Surrogate-model predictions

Al2O3 (R-3c), As_Al-V_Al pair in charge state -1, corundum by estimated HSE06 -> rate-limiting migration barrier 2.55 eV